Surrogate-model predictions

Q: What does ML-r2SCAN+rVV10 give for a RuB2(001) (Pmmn)/Au(100) (Fm-3m) junction?
A: The work per unit area to separate the interface into two free surfaces is 3.13 J m⁻².

Q: What does ML-r2SCAN+rVV10 give for a TaIrTe4(001) (Pmn21)/PaIr3(110) (Pm-3m) junction?
A: The work per unit area to separate the interface into two free surfaces is 1.85 J m⁻².

Task: estimate the ML-r2SCAN+rVV10 result for a Sr2Nb5O9(001) (P4/mmm)/SrS(100) (Fm-3m) junction (remark: this method failed a lab check: work of separation).
Answer: work per unit area to separate the interface into two free surfaces 1.79 J m⁻²

Task: estimate the ML-r2SCAN+rVV10 result for Fm-3m RbH(110) on Fm-3m MgO(100).
Answer: work per unit area to separate the interface into two free surfaces 0.42 J m⁻²

Q: What does ML-r2SCAN+rVV10 give for a CoSn(10-10) (P6/mmm)/ZrTe(10-10) (P-6m2) junction?
A: The work per unit area to separate the interface into two free surfaces is 1.18 J m⁻².

Q: What does ML-r2SCAN+rVV10 give for a Pt(100) (Fm-3m)/Ru2B3(10-12) (P63/mmc) junction?
A: The work per unit area to separate the interface into two free surfaces is 5.03 J m⁻².

Q: What does ML-r2SCAN+rVV10 give for Fm-3m Pd(111) on R-3m AgInO2(01-12) (remark: this method failed a lab check: work of separation)?
A: The work per unit area to separate the interface into two free surfaces is 1.67 J m⁻².

Q: What does ML-r2SCAN+rVV10 give for a Ba2ZrS4(001) (I4/mmm)/Sr3GeO(010) (Pnma) junction?
A: The work per unit area to separate the interface into two free surfaces is 0.98 J m⁻².